Within ML-r2SCAN, the (10-12) facet of trigonal LaScPt2Sn2 (P-3m1) is found to have a scalar surface stress ½ Tr f (positive if tensile) of 1.4 N/m.
The (101) surface of CuNbS3 (Pnma) was studied in ML-r2SCAN, where its scalar surface stress ½ Tr f (positive if tensile) equals 0.0 N/m.
The (001) facet of orthorhombic Ce2CrN3 (Immm) was studied in ML-r2SCAN+rVV10, where its scalar surface stress ½ Tr f (positive if tensile) equals 2.3 N/m.
The (112) facet of orthorhombic CrFe2B4 (Immm) was studied in ML-r2SCAN, where its scalar surface stress ½ Tr f (positive if tensile) equals 3.8 N/m.
Within ML-r2SCAN, the (10-10) facet of hexagonal Nb7Ru6Si8 (P6/m) is found to have a scalar surface stress ½ Tr f (positive if tensile) of 3.0 N/m.
The (111) facet of monoclinic MnFe7Ag7Hg14S29 (Cm) was studied in ML-r2SCAN+rVV10, where its scalar surface stress ½ Tr f (positive if tensile) equals 0.1 N/m.
Within ML-r2SCAN+rVV10, the (100) surface of Li2MgCdP2 (I-42d) is found to have a scalar surface stress ½ Tr f (positive if tensile) of 0.2 N/m.
Within ML-r2SCAN, the (10-10) surface of Hf2BeCSN4 (P63/mmc) is found to have a scalar surface stress ½ Tr f (positive if tensile) of 1.9 N/m.
Within ML-r2SCAN, the (101) surface of HfW2V (Immm) is found to have a scalar surface stress ½ Tr f (positive if tensile) of 2.5 N/m.
Within ML-r2SCAN, the (130) facet of orthorhombic BaSr2ZnO4 (Cmcm) is found to have a scalar surface stress ½ Tr f (positive if tensile) of 1.1 N/m.
The (100) facet of triclinic NaMo2O2Cl7 (P1) was studied in ML-r2SCAN+U+rVV10, where its scalar surface stress ½ Tr f (positive if tensile) equals 0.0 N/m.
The (100) surface of ScPd5As (P4/mmm) was studied in ML-r2SCAN, where its scalar surface stress ½ Tr f (positive if tensile) equals 1.2 N/m.
Within ML-r2SCAN, the (010) facet of monoclinic Cu5Co2Ga2 (C2/m) is found to have a scalar surface stress ½ Tr f (positive if tensile) of 2.0 N/m.
Within ML-r2SCAN, the (001) facet of triclinic Ba4Co3Ge4C (P1) is found to have a scalar surface stress ½ Tr f (positive if tensile) of 0.4 N/m.
Within ML-r2SCAN, the (01-1) facet of triclinic Ga2Ge2O7 (P-1) is found to have a scalar surface stress ½ Tr f (positive if tensile) of 1.9 N/m.
Within ML-r2SCAN, the (01-12) facet of trigonal K2Sr7Te8 (P-3m1) is found to have a scalar surface stress ½ Tr f (positive if tensile) of 0.4 N/m.
Within ML-r2SCAN+U, the (001) facet of triclinic CaCrAs2O7 (P-1) is found to have a scalar surface stress ½ Tr f (positive if tensile) of 0.5 N/m.
Within ML-r2SCAN, the (110) surface of HfPtGe (F-43m) is found to have a scalar surface stress ½ Tr f (positive if tensile) of 1.8 N/m.
The (20-1) surface of TiBe5C4 (C2/m) was studied in ML-r2SCAN, where its scalar surface stress ½ Tr f (positive if tensile) equals 2.1 N/m.
The (101) facet of orthorhombic Ti2Pd3 (Cmce) was studied in ML-r2SCAN, where its scalar surface stress ½ Tr f (positive if tensile) equals 1.6 N/m.
Within ML-r2SCAN+U, the (010) surface of SrWIn2O6 (Pmc21) is found to have a scalar surface stress ½ Tr f (positive if tensile) of 0.5 N/m.
Within ML-r2SCAN, the (11-20) facet of trigonal CaSi2 (calcium disilicide) (P-3m1) is found to have a scalar surface stress ½ Tr f (positive if tensile) of 1.1 N/m.
Within ML-r2SCAN, the (11-20) surface of BeS (P63mc) is found to have a scalar surface stress ½ Tr f (positive if tensile) of 0.1 N/m.
The (110) facet of tetragonal Y3Si (P42/n) was studied in ML-r2SCAN, where its scalar surface stress ½ Tr f (positive if tensile) equals 0.6 N/m.